In place of calculations or measurements, all entries below give a machine-learned model's estimate of what the named method would yield. Some random noise has been added.

The estimated r2SCAN data give the minimum segregation energy (interface minus semiconductor interior, at the most favourable site) for one Hf atom in an interstitial position in the interfacial region of La3Se4/Ge(001) (remark: an idealized interface) as about -1.84 eV.
Q: What is the estimated r2SCAN dopant segregation energy (best interface site relative to the semiconductor interior, negative if the interface is preferred) for an interface between Pd2Ge (Fe2P type) and Si(111) containing a single Sb atom replacing Si (remark: an idealized interface)? A: -0.73 eV.
Method: estimated r2SCAN; property: segregation energy; structure: interstitial vanadium at an interface site in the Ru/Ge(111) stack (remark: an idealized interface); value: -2.8 eV.
For the Fe interstitial at the SiGe(001) face beneath a layer of V (bcc) (remark: an idealized interface), we find the estimated r2SCAN dopant segregation energy (positive if the dopant prefers the semiconductor interior to every interface site) to be -2.20 eV.
For reference, the estimated r2SCAN interface segregation energy (lowest-energy interface site minus semiconductor bulk site) for an interstitial Cu atom where amorphous SiO2 meets Si(001) (remark: an idealized interface; a learned potential made the glass) is -0.1 eV.
The short answer is that the estimated r2SCAN energy of segregation (dopant at the optimal interface site minus dopant in the semiconductor) for N at an interstitial site at the boundary between Ge(001) and a film of Yb3Si5 (remark: an idealized interface) is -2.67 eV.
[estimated r2SCAN] The best-site segregation energy for N on a host lattice site at the Si(001) face beneath a layer of WGe2 (MoSi2 type) (remark: an idealized interface) is -2.1 eV.
If estimated r2SCAN is used for a single Cl interstitial in the interfacial region of WNi4 (relaxed from COD 1523560)/Si(001) (remark: an idealized interface), the resulting interface segregation energy is -3.49 eV.
In the estimated r2SCAN description of the F interstitial at the VIr (relaxed from COD 2310206)/Si(001) interface (remark: an idealized interface), the interfacial segregation energy is -1.41 eV.
The estimated r2SCAN result for the segregation energy (minimum dopant energy over interface sites minus its energy within the semiconductor) of S at an interstitial site at the W/Si(111) interface (remark: an idealized interface) is -2.0 eV.
If estimated r2SCAN is used for one Mg atom in place of a host Si atom where V3Ge meets Si(110) (remark: an idealized interface), the resulting interfacial dopant segregation energy is -2.50 eV.
For a substitutional Be atom at the VNi2 (relaxed from COD 1523674)/Ge(001) interface (remark: an idealized interface), the interface segregation energy (referenced to the dopant inside the semiconductor, negative if the best interface site attracts it) at the estimated r2SCAN level of theory is -1.0 eV.
The estimated r2SCAN prediction for the segregation energy of one vanadium atom in an interstitial position at an interface site in the amorphous Si0.7Ge0.3O2/Si(001) stack (remark: an idealized interface; a learned potential made the glass) is -0.2 eV.
Going by estimated r2SCAN, the energy of segregation (dopant at the optimal interface site minus dopant in the semiconductor) for an interstitial Sc atom at an interface site in the Rh2Ge/Si(001) stack (remark: an idealized interface) should be about -3.2 eV.
